Formula & Symmetry & Case & Functional & Remark & Result \\
\hline
1L MoSSe (S side down)/AuAl$_2$ (111) & - & - & ML-r2SCAN+rVV10 & - & unrelaxed W$_{sep}$ 0.8 J/m^2 \\
Ge/In$_{0.125}$Al$_{0.8125}$Ga$_{0.0625}$As$_{0.625}$P$_{0.25}$Sb$_{0.125}$ heterostructure on a (001) GaAs substrate & - & - & ML-HSE06 + spin-orbit coupling & this method failed a lab check & VBO (Ge − In$_{0.125}$Al$_{0.8125}$Ga$_{0.0625}$As$_{0.625}$P$_{0.25}$Sb$_{0.125}$) 0.9 eV \\
Cd$_4$BeTe$_5$ & P1, No. 1 & 300 K & ML-r2SCAN+rVV10 & - & lattice thermal conductivity without isotope scattering 3 W/(m·K) \\
Fr$_4$Sr$_3$CaBi$_4$ (0 1 1) surface & Pm, No. 6 & - & ML-r2SCAN+rVV10 & - & γ$_{surf}$ 0.4 J/m^2 \\
Sb$_3$AsSe$_6$ & I4$_1$md, No. 109 & - & ML-r2SCAN+rVV10 & - & elastic shear modulus 12 GPa \\
La$_3$PtGa$_3$ (2 0 $\bar{1}$) surface & C2/m, No. 12 & - & ML-r2SCAN & - & γ$_{surf}$ 0.7 J/m^2 \\
Ir$_2$SiTe$_3$ & P2$_1$, No. 4 & - & ML-r2SCAN+rVV10 & - & predicted E$_{gap}$ 0.3 eV \\
InGaAs (In fraction 0.75)/GaPSb (Sb fraction 0.9375) heterostructure on a (001) InP substrate & - & - & ML-HSE06 + spin-orbit coupling & this method failed a lab check & VBO (In$_{0.75}$Ga$_{0.25}$As − GaP$_{0.0625}$Sb$_{0.9375}$) -0.7 eV \\